Within ML-HSE06 with spin–orbit coupling, Ge/Si0.875Ge0.09375Sn0.03125 on Ge(110) is found to have a predicted first layer's gap of 0.7 eV.
Within ML-r2SCAN+rVV10 shifted to the HSE06 gap, KRbAs3 [Fmmm, #69] is found to have a refractive index at 589 nm (along c) of 2.3.